Mg4CuSi3As4 (space group Fmm2) / ML-r²SCAN / phonon free energy F$_{ph}$(200 K) 19 meV/atom
RaCaMnO$_4$ (space group I4mm, no. 107) / ML-r2SCAN+U / phonon free energy F$_{ph}$(200 K) 43 meV/atom